Hf and Pt on each other's sites in HfPtSi2 [P21/m] (charge: 0) was studied in ML-r2SCAN meta-GGA, where its energy to exchange two nearby atoms equals 3.14 eV.
Within ML-r2SCAN+rVV10, a pair of Ba_Ge and Ge_Ba antisite defects in Ba4Ca2Ge2Se10V [#10] (charge: 0) is found to have an energy to exchange two nearby atoms of 1.85 eV.
A pair of Si_Ru and Ru_Si antisite defects in ruthenium silicide (RuSi) [#198] (charge: 0) was studied in ML-r2SCAN meta-GGA, where its energy to exchange two nearby atoms equals 3.43 eV.
Within ML-r2SCAN meta-GGA, Co and Cr on each other's sites in Sc2NbCrCo3 [P21/m] (charge: 0) is found to have an energy to exchange two nearby atoms of -0.01 eV.
A pair of As_Ni and Ni_As antisite defects in hafnium nickel arsenide (HfNiAs) [#187] (charge: 0) was studied in ML-r2SCAN meta-GGA, where its energy to exchange two nearby atoms equals 2.70 eV.
A pair of Cd_Mg and Mg_Cd antisite defects in ordered Cd0.8Mg0.2S [#160] (charge: 0) was studied in ML-r2SCAN meta-GGA, where its energy to exchange two nearby atoms equals -0.14 eV.
A pair of Gd_Zn and Zn_Gd antisite defects in gadolinium zinc oxide (GdZnO3) [#62] (charge: 0) was studied in ML-r2SCAN+U, where its energy to exchange two nearby atoms equals 1.92 eV.
Within ML-r2SCAN+rVV10, S and In on each other's sites in LiInS2 [P3m1] (charge: 0) is found to have an energy to exchange two nearby atoms of 4.60 eV.
Within ML-r2SCAN+rVV10, Tb and Cd on each other's sites in Tb2CdS4 [Pnma] (charge: 0) is found to have an energy to exchange two nearby atoms of 1.66 eV.
Within ML-r2SCAN meta-GGA, a pair of In_Rh and Rh_In antisite defects in intermetallic Y2RhIn8 [#123] (charge: 0) is found to have an energy to exchange two nearby atoms of 2.25 eV.
A pair of Mg_Y and Y_Mg antisite defects in magnesium yttrium sulfide (MgY2S4) [#227] (charge: 0) was studied in ML-r2SCAN meta-GGA, where its energy to exchange two nearby atoms equals 1.09 eV.
Within ML-r2SCAN meta-GGA, a pair of Pd_Co and Co_Pd antisite defects in intermetallic SrCa2Pd2Co7 [#166] (charge: 0) is found to have an energy to exchange two nearby atoms of 0.03 eV.
A pair of Ho_Sr and Sr_Ho antisite defects in strontium holmium oxide (Sr3Ho2O6) [#139] (charge: 0) was studied in ML-r2SCAN meta-GGA, where its energy to exchange two nearby atoms equals 0.91 eV.
A pair of O_Ca and Ca_O antisite defects in Ca2O12Pb2RhZr3 [#24] (charge: 0) was studied in ML-r2SCAN+rVV10, where its energy to exchange two nearby atoms equals 4.60 eV.
Within ML-r2SCAN meta-GGA, a pair of Au_La and La_Au antisite defects in lanthanum gold oxide (LaAu2O4) [#15] (charge: 0) is found to have an energy to exchange two nearby atoms of 3.23 eV.
A pair of Ga_Ca and Ca_Ga antisite defects in Ca2FeGaO3P [#129] (charge: 0) was studied in ML-r2SCAN meta-GGA, where its energy to exchange two nearby atoms equals 3.54 eV.
A pair of As_Al and Al_As antisite defects in aluminum arsenide (AlAs) [#186] (charge: 0) was studied in ML-r2SCAN meta-GGA, where its energy to exchange two nearby atoms equals 3.44 eV.
A pair of Ru_Al and Al_Ru antisite defects in intermetallic FeRuAl2 [#123] (charge: 0) was studied in ML-r2SCAN meta-GGA, where its energy to exchange two nearby atoms equals 1.80 eV.
Within ML-r2SCAN meta-GGA, a pair of Ga_Co and Co_Ga antisite defects in intermetallic Y4Ta2Ga6Co3 [#123] (charge: 0) is found to have an energy to exchange two nearby atoms of 0.98 eV.
Within ML-r2SCAN meta-GGA, Au and Tc on each other's sites in TcAu4 [I4/m] (charge: 0) is found to have an energy to exchange two nearby atoms of 0.36 eV.
Within ML-r2SCAN meta-GGA, the Ga–V exchange defect in vanadium gallium carbide (V3GaC2) [#194] (charge: 0) is found to have an energy to exchange two nearby atoms of 3.78 eV.
Within ML-r2SCAN meta-GGA, a pair of Sr_Ru and Ru_Sr antisite defects in strontium ruthenium oxide (SrRuO3) [#194] (charge: 0) is found to have an energy to exchange two nearby atoms of 5.20 eV.
A pair of O_W and W_O antisite defects in niobium tungsten oxide (Nb20WO53) [#83] (charge: 0) was studied in ML-r2SCAN meta-GGA, where its energy to exchange two nearby atoms equals 8.83 eV.
Within ML-r2SCAN meta-GGA, a pair of Cd_Si and Si_Cd antisite defects in CdP2Si [#122] (charge: 0) is found to have an energy to exchange two nearby atoms of 2.17 eV.